Learned estimates of DFT results (not calculations):

With ML-r²SCAN, we obtain for the (001) face of LiZr₈CoPd₈In₈ (P4̄2m) a surface energy of 1.64 J/m2. Calculations on AgHf7Br16 (P1) with ML-PBE0 yield a predicted band gap of 1.39 eV.